* Pt3Sn (111) deposited on monazite-structured LaPO4 (010): ML-r²SCAN+rVV10 with HSE06 band edges electron barrier 4.23 eV
* Ir (001) deposited on fluorite-structured BaF2 (111): ML-r²SCAN+rVV10 with HSE06 band edges electron barrier 4.16 eV
* Au (111) deposited on orthorhombic perovskite-structured CaZrO3 (001): ML-r²SCAN+rVV10 with HSE06 band edges electron barrier 2.66 eV
* Ni (001) deposited on wolframite-structured InTaO4 (−111): ML-r²SCAN+rVV10 with HSE06 band edges electron barrier 2.01 eV